Surrogate-model predictions

estimated r²SCAN+rVV10 gives Ni<sub>3</sub>Ge(111) grown on YCu<sub>5</sub>(0001) a work of separation per unit area of 3.69 J m⁻². estimated r²SCAN+rVV10 gives TiSb<sub>2</sub>(101) grown on TaNi<sub>2</sub>(001) a work of separation per unit area of 3.07 J m⁻². estimated r²SCAN+rVV10 predicts that Cmcm ScSi(001) on R-3m PtCoO2(0001) has a work of separation per unit area of 5.67 J m⁻². estimated r²SCAN+rVV10 predicts that Cu<sub>3</sub>Al(021) grown on Cs<sub>2</sub>S(001) (remark: this method failed a lab check: work of separation) has a work of separation per unit area of 0.78 J m⁻². estimated r²SCAN+rVV10 gives TbTe(100) grown on BaO(100) (remark: this method failed a lab check: work of separation) a work of separation per unit area of 0.46 J m⁻². estimated r²SCAN+rVV10 gives Mo<sub>5</sub>Si<sub>3</sub>(100) grown on Ti<sub>6</sub>O(10-10) a work of separation per unit area of 5.15 J m⁻². estimated r²SCAN+rVV10 predicts that Ti<sub>3</sub>AlN(110) grown on Ca(110) has a work of separation per unit area of 2.24 J m⁻². estimated r²SCAN+rVV10 predicts that CuAl<sub>2</sub>(101) grown on hexagonal ZnS(10-10) [4H polytype] (remark: this method failed a lab check: work of separation) has a work of separation per unit area of 0.97 J m⁻². estimated r²SCAN+rVV10 predicts that Ti<sub>3</sub>Al(0001) grown on BaMoO<sub>3</sub>(100) has a work of separation per unit area of 3.55 J m⁻². estimated r²SCAN+rVV10 predicts that Au(100) grown on CaCd<sub>2</sub>P<sub>2</sub>(10-11) (remark: this method failed a lab check: work of separation) has a work of separation per unit area of 1.39 J m⁻². estimated r²SCAN+rVV10 predicts that I41/amd WB(001) on Pca21 ZrO2(100) (remark: this method failed a lab check: work of separation) has a work of separation per unit area of 1.67 J m⁻². estimated r²SCAN+rVV10 predicts that MnPt(001) grown on As<sub>2</sub>Te<sub>3</sub>(100) (remark: this method failed a lab check: work of separation) has a work of separation per unit area of 2.45 J m⁻². estimated r²SCAN+rVV10 predicts that I41/amd YSi2(001) on I-4 Ni3P(100) has a work of separation per unit area of 3.18 J m⁻². estimated r²SCAN+rVV10 gives P63mc Ru7B3(11-20) on Pm-3m ScPt(110) a work of separation per unit area of 3.92 J m⁻². estimated r²SCAN+rVV10 predicts that Ru(0001) on Al2SiO5(101) (andalusite structure) (remark: this method failed a lab check: a work of adhesion's change between two substrates) has an interface separation energy of 1.08 J m⁻². estimated r²SCAN+rVV10 predicts that CsCl(110) grown on InN(11-20) has a work of separation per unit area of 0.42 J m⁻². estimated r²SCAN+rVV10 predicts that Ti<sub>3</sub>AlN(110) grown on Y<sub>2</sub>Si<sub>2</sub>O<sub>7</sub>(010) (remark: this method failed a lab check: work of separation) has a work of separation per unit area of 2.68 J m⁻². estimated r²SCAN+rVV10 gives Zr<sub>3</sub>Te(100) grown on Co<sub>2</sub>FeGa(100) a work of separation per unit area of 3.47 J m⁻². estimated r²SCAN+rVV10 gives Fm-3m Al(111) on P4/nmm ZrSiSe(001) a work of separation per unit area of 0.61 J m⁻². estimated r²SCAN+rVV10 gives Cmcm FeAl6(001) on P4/mmm CoPt(100) a work of separation per unit area of 4.57 J m⁻². estimated r²SCAN+rVV10 predicts that Zn(0001) on InTaO4(010) (wolframite structure) (remark: this method failed a lab check: a work of adhesion's change between two substrates) has an interface separation energy of 0.88 J m⁻². estimated r²SCAN+rVV10 gives P42/mnm CrO2(110) on R-3m RbHoS2(10-14) (remark: this method failed a lab check: work of separation) a work of separation per unit area of 0.93 J m⁻². estimated r²SCAN+rVV10 gives Pbcn Mo2C(010) on R-3m KLaTe2(10-11) (remark: this method failed a lab check: work of separation) a work of separation per unit area of 1.45 J m⁻². estimated r²SCAN+rVV10 gives a film of TiAl(101) on CaTiO<sub>3</sub>(100) (remark: this method failed a lab check: a work of adhesion's change between two substrates) an interface separation energy of 1.88 J m⁻².